Values estimated by a neural network for possibly hypothetical materials (not first-principles results).

Q: What does an ML model of a dielectric-dependent hybrid with spin–orbit coupling give for the PbZr0.25Ti0.75O3/LaScO3 heterojunction, pseudomorphic on SrSnO3(001) (remark: this method failed a lab check)?
A: The valence band offset of the first layer with respect to the second layer is 1.00 eV.